Estimated by a model fitted to DFT

Q: What does ML-estimated r2SCAN+rVV10 give for trigonal HfTe2(0001) on top of α-Pt2Si(112)?
A: The work of separation is 0.74 J/m2.